# A fitted model's guesses for known or invented materials (not calculations)

Crystal  Symmetry  Theory  Result
Sm2YAu3Sb4  Cc  ML-r2SCAN  electron band mass 0.31 m0
TiN(001) on a PbWO4(101) substrate  -  ML-r2SCAN+rVV10 with HSE06 band edges  electron barrier height 0.84 eV